Surrogate-model predictions

[ML-estimated r2SCAN+rVV10] tetragonal BaSe3(100) with an orthorhombic Ba2ZnSb2(010) overlayer: ideal work of separation (W_sep) = 0.73 J m-2
[ML-estimated r2SCAN+rVV10] tetragonal NaMgAs(001) with a cubic HfN(100) overlayer (remark: this method failed a lab check: work of separation): ideal work of separation (W_sep) = 0.67 J m-2
[ML-estimated r2SCAN+rVV10] tetragonal SrGa4(112) with a cubic Pt(100) overlayer: ideal work of separation (W_sep) = 3.9 J m-2
[ML-estimated r2SCAN+rVV10] F-43m VFeSb(110) on Pm-3m SrTiO3(110): ideal work of separation (W_sep) = 1.96 J m-2
[ML-estimated r2SCAN+rVV10] orthorhombic CsCuO(110) with a cubic MgCu2(111) overlayer (remark: this method failed a lab check: work of separation): ideal work of separation (W_sep) = 0.46 J m-2
[ML-estimated r2SCAN+rVV10] ZrO2(111) (baddeleyite type) covered by CuAu(101) (remark: this method failed a lab check: a work of adhesion's change between two substrates): separation work = 0.89 J m-2
[ML-estimated r2SCAN+rVV10] rhombohedral Sb2TeSe2(0001) with a cubic NdZn(110) overlayer (remark: this method failed a lab check: work of separation): ideal work of separation (W_sep) = 1.57 J m-2
[ML-estimated r2SCAN+rVV10] tetragonal TlSe(211) with a cubic Ag(111) overlayer (remark: this method failed a lab check: work of separation): ideal work of separation (W_sep) = 1.15 J m-2
[ML-estimated r2SCAN+rVV10] C2/m CoGe(110) on P63/mmc NbSe2(0001): ideal work of separation (W_sep) = 1.31 J m-2
[ML-estimated r2SCAN+rVV10] P213 ZrOS(100) on P4/nmm LaCuOSe(102): ideal work of separation (W_sep) = 1.37 J m-2
[ML-estimated r2SCAN+rVV10] Pm-3n Mo3Ga(110) on C2/m NbSb2(001): ideal work of separation (W_sep) = 3.94 J m-2
[ML-estimated r2SCAN+rVV10] cubic LiZn(100) with a monoclinic CuAl(11-2) overlayer: ideal work of separation (W_sep) = 2.03 J m-2